Please note that all values here are machine-learned estimates of the indicated method's results, not actual calculations or measurements. Some random noise has been added.

Within the ML-predicted HSE06 approximation, the binding energy (energy released when two neutral defects form a neutral pair) for a vacancy left by a missing N atom and Ta substituting for Ga on neighbouring sites in wurtzite GaN takes the value about 0.9 eV.
At the ML-predicted HSE06 level, the neutral complex binding energy for the 1NN complex of Cr at an interstitial site with P on the Mg sublattice in rock-salt MgO is 6.44 eV.
Property: defect-defect binding energy; system: Si2N2O containing As on the Si sublattice and the O_i defect as nearest neighbours (remark: all defects neutral); ML-predicted HSE06 value: about 4.43 eV.
For a system consisting of the Cr adatom in the first coordination shell of an added Ta atom on top of the layer in monolayer WS2 (remark: all defects neutral), the ML-predicted HSE06 pair binding energy is about 3.11 eV.
The ML-predicted HSE06 defect binding energy (pair and separate parts all uncharged, positive means bound) for a defect pair in WS2 (P63/mmc) with substitutional Re on the W site next to interstitial Co is 0.9 eV.
For the nearest-neighbour configuration of Mn substituting for W and the Ni interstitial in bulk 2H-WS2 (remark: all defects neutral), ML-predicted HSE06 gives the pairwise binding energy as 0.96 eV.
Result for the S_i defect with an interstitial Cl atom as its nearest neighbour in SnO (remark: all defects neutral), ML-predicted HSE06 level, pair binding energy: 0.24 eV.
If you need the binding energy (separated minus paired, all defects neutral) for the Te-on-As substitution paired with one Cr atom in an interstitial position at nearest-neighbour distance in zinc-blende AlAs, ML-predicted HSE06 gives 0.4 eV.
This section concerns a pair of adjacent defects in wurtzite ZnO comprising a vacancy left by a missing O atom and a single Si atom replacing O, whose binding energy (energy released when two neutral defects form a neutral pair) in ML-predicted HSE06 is about 1.7 eV.
Within the ML-predicted HSE06 approximation, the binding energy (neutral pair relative to its separate neutral parts, positive if bound) for Mo occupying one Al site and a single Si atom replacing Al side by side in Al2O3 (R-3c) takes the value about 0.72 eV.
For the V_Si defect and Cu on the Si sublattice on neighbouring sites in α-quartz SiO2, ML-predicted HSE06 gives the complex binding energy (sum of the two neutral formation energies minus that of the neutral pair) as 2.24 eV.
Based on ML-predicted HSE06, the pairing energy (isolated neutral defects minus neutral pair, positive if bound) for a single Li interstitial next to Si at a site normally held by O in Hf0.5Zr0.5O2 in hafnia's polar orthorhombic form, with Hf and Zr in alternate (001) planes is estimated at 1.62 eV.
In the ML-predicted HSE06 description of monolayer WSe2 containing an adsorbed Cr atom and the B-on-W substitution as nearest neighbours, the neutral-pair binding energy is 4.1 eV.
The ML-predicted HSE06 number for the pair stabilization energy (energy saved by combining two neutral defects into a neutral complex) of one vanadium atom in place of a host W atom in the first coordination shell of an extra Fe atom on the monolayer in monolayer WS2 is 2.6 eV.
ML-predicted HSE06 | a vacancy left by a missing In atom and the Si_Zn substitutional defect on neighbouring sites in InGaZnO4 | binding energy (energy released when two neutral defects form a neutral pair) | 4.3 eV
